Rough figures, taken from calculations and perturbed at random

Q: What does approximate HSE06 give for F on O's site next to Y on Hf's site in polar orthorhombic HfO2 [Pca21]?
A: The binding energy when E_F lies at mid-gap is 0.17 eV.

Q: What does approximate HSE06 give for germanium replacing an aluminum atom beside carbon at an aluminum site in sapphire (Al2O3) (remark: C_Al–Ge_Al(-2) has rearranged away from the named sites; the host may rearrange around C_Al–Ge_Al(-2))?
A: The binding energy (positive if they attract) (C_Al(-1) + Ge_Al(-1) → C_Al–Ge_Al(-2)) is 2.18 eV.

Task: estimate the approximate HSE06 result for the C_Ga-Zn_Ga pair in hexagonal GaN.
Answer: stabilization energy of the pair in C_Ga(+1) + Zn_Ga(0) → C_Ga–Zn_Ga(+1) 1.65 eV